Estimated by a model fitted to DFT

Compound; Space group; Case; Theory; Remark; Result
C; Fd-3m; Be substituting for C and Be at a site normally held by C on neighbouring sites; ML-predicted HSE06; shallow levels aren't counted; transition level for 0/-1 relative to the VBM 1.9 eV
zinc-blende InP; F-43m; Cd-on-In substitution in the first coordination shell of Ga substituting for P; estimated HSE06; shallow levels aren't counted; transition level above valence band (0/-1) 1 eV
wurtzite BeO; -; interstitial S, q = 0; ML-r2SCAN; -; energy barrier for diffusion (excluding formation) 1.47 eV
wurtzite GaN; -; Nb_i, q = +2; ML-predicted HSE06; -; migration energy 1.5 eV
c-silicon; -; Ag at a substitutional site paired with vanadium at an interstitial site; surrogate HSE06; -; pair binding energy for Ag_Si (q = 0) + vanadium_i (q = +1) -> (Ag_Si-vanadium_i) (q = +1) (positive means attraction) 1.37 eV
zinc-blende ZnS; -; N replacing a S atom next to a Na_Zn substitution; ML-predicted HSE06; -; complex binding energy, N_S(0) + Na_Zn(-1) → N_S–Na_Zn(-1) 0.68 eV
4H-SiC; -; Lu_Si-N_C pair; ML-HSE06; -; association energy for Lu_Si(0) + N_C(+1) → Lu_Si–N_C(+1) 1.03 eV
wurtzite AlN; -; arsenic on the nitrogen site next to an extra, interstitial carbon atom; ML-estimated HSE06; -; fixed-charge binding energy (q = +1) 0.9 eV
2H-MoS2; P63/mmc; calcium replacing a molybdenum atom paired with gallium at a molybdenum site; ML-estimated HSE06; -; binding energy (positive if they attract) (Ca_Mo(-2) + Ga_Mo(-1) → Ca_Mo–Ga_Mo(-3)) -0.04 eV
CaF2; Fm-3m; Ta on Ca's site next to interstitial C; surrogate HSE06; -; binding energy, neutral complex from neutral partners 3.61 eV
monoclinic HfO2; -; substitutional Fe on the Hf sublattice paired with a H interstitial; ML-HSE06; shallow levels aren't counted; -1/-3 transition level relative to the CBM (downward) 0.92 eV
α-Al2O3; R-3c; nearest-neighbour pair of a single Li atom replacing Al and the Ti_Al substitutional defect; ML-HSE06; -; binding energy (positive if they attract) (between neutral defects) 3.75 eV
romarchite (SnO); -; C_O-K_Sn complex; ML-estimated HSE06; -; binding energy associated with C_O(0) + K_Sn(-1) + h⁺ → C_O–K_Sn(0) 0.49 eV
α-quartz SiO2; -; Sr_int^+2; estimated r2SCAN; -; kinetic barrier to long-range diffusion 0.41 eV
HfZrO4; Pc; nearest-neighbor pair of a F_i interstitial and indium in place of one hafnium atom, an ordered alloy; surrogate HSE06; shallow levels aren't counted; -1/-2 transition level relative to the CBM (downward) 4.14 eV
wurtzite ZnO; -; Li interstitial next to a Li atom at an interstitial site; ML-predicted HSE06; -; neutral-state association energy -0.32 eV
zinc-blende GaAs; -; Si at a site normally held by As with La substituting for Ga as its nearest neighbour; ML-predicted HSE06; -; binding energy (positive if they attract) (La_Ga(0) + Si_As(-1) + h⁺ → La_Ga–Si_As(0)) 0.17 eV
zinc-blende ZnTe; -; P-on-Zn substitution and the Sn_Zn substitutional defect side by side; estimated HSE06; -; binding energy for all-neutral constituents 0.34 eV
bixbyite In2O3; -; Mo atom occupying an In site paired with Si replacing an In atom; ML-predicted HSE06; -; neutral binding energy -0.07 eV
β-Si3N4; -; Sn_Si substitution beside Si on the N site; ML-predicted HSE06; shallow levels aren't counted; thermodynamic +2/+1 level above the valence band 1.53 eV
orthorhombic Si2N2O; -; Ta substituting for Si next to a single Mo atom replacing Si; ML-predicted HSE06; -; binding energy of the neutral pair 1 eV
bixbyite Y2O3; -; Se replacing an O atom next to interstitial H; ML-estimated HSE06; shallow levels aren't counted; +5/+3 ionization level above the VBM 0.1 eV
zinc-blende CdTe; -; Sb interstitial in the +3 charge state; surrogate r2SCAN; -; energy barrier for diffusion (excluding formation) 0.98 eV
ZrSiO4; I41/amd; nearest-neighbor pair of Sr in place of one Si atom and Mo on the Si site; ML-HSE06; -; pair binding energy (Mo_Si(+2) + Sr_Si(+1) → Mo_Si–Sr_Si(+3)) -0.2 eV
bulk hexagonal BN; -; Si at a B site paired with a Be_i interstitial; ML-estimated HSE06; -; binding energy (positive if they attract) (Si_B(+1) + Be_i(0) → Si_B–Be_i(+1)) 2.69 eV
β-Ga2O3; C2/m; Fe at an interstitial site and Be occupying one Ga site on neighbouring sites; ML-estimated HSE06; shallow levels aren't counted; ε(+2/+1) referenced to the valence band edge 0.44 eV
ZnSe; F-43m; Fe interstitial carrying total charge +1, zinc-blende; estimated HSE06; -; migration enthalpy 0.36 eV
2H-WS2; P63/mmc; vacancy on the sulfur site beside germanium at a tungsten site; estimated HSE06; -; binding energy (Fermi level at the valence band's top) 0.58 eV
InGaZnO4; P2/m; Ag substituting for Zn paired with a single Be atom replacing Zn at nearest-neighbour distance, an ordered alloy; ML-predicted HSE06; -; fixed-charge binding energy for Ag_Zn(0) + Be_Zn(0) → Ag_Zn–Be_Zn(0) 0.29 eV
zinc-blende BAs; -; vacancy left by a missing B atom next to a single Ga atom replacing As; ML-estimated HSE06; shallow levels aren't counted; 0/-1 ionization level above the VBM 0.58 eV
rutile TiO2; -; -5 state of Fe substituting Ti and migrating via a Ti vacancy; ML-predicted r2SCAN; -; migration barrier 1.69 eV
ZrO2; P42/nmc; Ga(i) carrying total charge +3, tetragonal; ML-r2SCAN; -; diffusion barrier 1.65 eV